Estimated by a model fitted to DFT

## SrCl2(110)/Ca3PN(110) interface
ML-estimated r²SCAN+rVV10 results
ideal work of separation (W_sep): 0.77 J/m2

## Nb4N5(100)/Ge2As2Te5(0001) interface
ML-estimated r²SCAN+rVV10 results
remark: this method failed a lab check: work of separation
ideal work of separation (W_sep): 1.13 J/m2

## Al(110)/ScB2(0001) interface
ML-estimated r²SCAN+rVV10 results
ideal work of separation (W_sep): 3.71 J/m2

## Ni(111)/Ca(100) interface
ML-estimated r²SCAN+rVV10 results
ideal work of separation (W_sep): 2.63 J/m2

## FeRh(100)/ScPd3(100) interface
ML-estimated r²SCAN+rVV10 results
ideal work of separation (W_sep): 3.93 J/m2

## Pm-3n V3Si(110) on P41212 Ti5Si4(101)
ML-estimated r²SCAN+rVV10 results
ideal work of separation (W_sep): 4.67 J/m2

## PtS(101)/SnO2(100) interface
ML-estimated r²SCAN+rVV10 results
ideal work of separation (W_sep): 0.79 J/m2

## NdOCl(001)/InGaSb2(001) [zincblende (100)] interface
ML-estimated r²SCAN+rVV10 results
ideal work of separation (W_sep): 0.22 J/m2

## Ge2As2Te5(0001)/RbSmS2(0001) interface
ML-estimated r²SCAN+rVV10 results
ideal work of separation (W_sep): 0.29 J/m2

## ZrSiSe(001)/Pd16S7(110) interface
ML-estimated r²SCAN+rVV10 results
ideal work of separation (W_sep): 1.2 J/m2

## In(101) on top of β-silicon nitride-type Si3N4(10−10)
ML-estimated r²SCAN+rVV10 results
remark: this method failed its lab check
separation work: 1.01 J/m2

## Os(0001) on HfSiO4(100) (zircon structure)
ML-estimated r²SCAN+rVV10 results
remark: this method failed a lab check: a work of adhesion's change between two substrates
separation work: 1.09 J/m2

## ZrMo2(100)/PtSe2(0001) interface
ML-estimated r²SCAN+rVV10 results
ideal work of separation (W_sep): 2.79 J/m2

## InP(100)/BaO2(001) interface
ML-estimated r²SCAN+rVV10 results
ideal work of separation (W_sep): 0.5 J/m2

## AuI(001)/KGa3(112) interface
ML-estimated r²SCAN+rVV10 results
ideal work of separation (W_sep): 0.4 J/m2

## WB(001)/SrMg2Bi2(10-11) interface
ML-estimated r²SCAN+rVV10 results
remark: this method failed a lab check: work of separation
ideal work of separation (W_sep): 1.18 J/m2

## TiSe(10-10)/ThGe(100) interface
ML-estimated r²SCAN+rVV10 results
ideal work of separation (W_sep): 0.98 J/m2

## Ru2B3(10-12)/MnF2(100) interface
ML-estimated r²SCAN+rVV10 results
remark: this method failed a lab check: work of separation
ideal work of separation (W_sep): 1.11 J/m2

## Pnma NdRhO3(100) on Fd-3m Si(110)
ML-estimated r²SCAN+rVV10 results
ideal work of separation (W_sep): 3.26 J/m2

## ZrB2(11-20)/FeNi3(100) interface
ML-estimated r²SCAN+rVV10 results
ideal work of separation (W_sep): 4.1 J/m2

## I4/m Nb4N5(001) on Im-3m Li(100)
ML-estimated r²SCAN+rVV10 results
ideal work of separation (W_sep): 2.02 J/m2

## Fm-3m Pt(100) on Pm-3m Ba3SnO(110)
ML-estimated r²SCAN+rVV10 results
ideal work of separation (W_sep): 2.19 J/m2

## cubic PbTiO3(110)/Li2S(110) interface
ML-estimated r²SCAN+rVV10 results
ideal work of separation (W_sep): 1.4 J/m2

## LaGa2(10-12)/FeAl6(100) interface
ML-estimated r²SCAN+rVV10 results
ideal work of separation (W_sep): 2.01 J/m2

## HfB12(100)/Ti2AlC(0001) interface
ML-estimated r²SCAN+rVV10 results
ideal work of separation (W_sep): 5.26 J/m2

## NdSe(100)/LuS(100) interface
ML-estimated r²SCAN+rVV10 results
ideal work of separation (W_sep): 0.83 J/m2

## TlAlF4(001)/MgS(100) interface
ML-estimated r²SCAN+rVV10 results
ideal work of separation (W_sep): 0.27 J/m2

## LuRh2(110)/Al(111) interface
ML-estimated r²SCAN+rVV10 results
ideal work of separation (W_sep): 3.91 J/m2

## TiB(101)/Nb(110) interface
ML-estimated r²SCAN+rVV10 results
ideal work of separation (W_sep): 5.26 J/m2

## P-3m1 BaMg2As2(10-11) on F-43m SiC(100)
ML-estimated r²SCAN+rVV10 results
ideal work of separation (W_sep): 2.06 J/m2

## PbTe(110)/CuGaO2(01-12) interface
ML-estimated r²SCAN+rVV10 results
ideal work of separation (W_sep): 0.54 J/m2

## Zr2Si(001)/Ta4N5(001) interface
ML-estimated r²SCAN+rVV10 results
ideal work of separation (W_sep): 3.8 J/m2